Machine-learning estimates for known or invented materials (not calculations):

Formula & Symmetry & Functional & Bulk elastic modulus [GPa] \\
\hline
AsBrCdZn & Pna2$_{1}$ & ML-r²SCAN & 28.7 \\
Cr$_{5}$Ge$_{2}$S$_{4}$Si$_{2}$Te$_{3}$ & I$\bar{4}$m2 & ML-r²SCAN & 57 \\